formula; symmetry; theory; elastic stiffness constant C44 [GPa]
ZrMn10Al3CuSb5; P-3m1; ML-r2SCAN meta-GGA; 37.0
orthorhombic Ca3SbP; Pmmn, orthorhombic; ML-r2SCAN+rVV10; 25.2
tetragonal HfCoCu2O4; I-42m, tetragonal; ML-r2SCAN meta-GGA; 18.4
monoclinic AuNiIn3Zn4La3; Cm, monoclinic; ML-r2SCAN meta-GGA; 38.8
monoclinic HfInScSe4; P2_1/m, monoclinic; ML-r2SCAN+rVV10 and r2SCAN; 18.2
trigonal Bi2Mg2S5; P-3m1, trigonal; ML-r2SCAN+rVV10; 20.7
tetragonal Bi2SmO4Br; P4/mmm, tetragonal; ML-r2SCAN meta-GGA; 23.1
monoclinic La3Si2O8F; C2/c, monoclinic; ML-r2SCAN meta-GGA; 46.7
rhombohedral RhSnNi7Fe4; R3, rhombohedral; ML-r2SCAN meta-GGA; 81.9
orthorhombic OsIr3Co6Zn2SrO18; Cmm2, orthorhombic; ML-r2SCAN+U; 51.4
trigonal Al2Ir3Ti; P-3m1, trigonal; ML-r2SCAN meta-GGA; 75.4
orthorhombic ZrCu2F8; I222, orthorhombic; ML-r2SCAN and HSE06; 23.2